Output of a DFT surrogate for real and hypothetical materials (not simulated directly)

ML-r2SCAN run on La5RhBi2 (Pnma), (102) surface finished: workfunction = 2.89 eV
ML-r2SCAN run on calcium scandium osmium oxide Ca₂ScOsO₆ (Pc, no. 7) finished: electronic part of the relative permittivity (εel) = 5.45